# Surrogate-model predictions for possibly hypothetical materials

Q: What does ML-r²SCAN, from the Fermi surface give for TaZn2Ga2Sn6 (Fddd)?
A: The average plasma frequency is 4.4 eV.